Neural-network predictions for real and hypothetical materials

MgCa<sub>2</sub>La (#99) by ML-r2SCAN => λ at the reflectance dip 460 nm
Al<sub>4</sub>Pt<sub>2</sub>Pd (#166) by ML-r2SCAN => λ at the reflectance dip 415 nm
Cu4AgBa (F-43m) by ML-r2SCAN => λ at the reflectance dip 510 nm
NbRh4Zn2Pd (P4/mmm) by ML-r2SCAN => λ at the reflectance dip 573 nm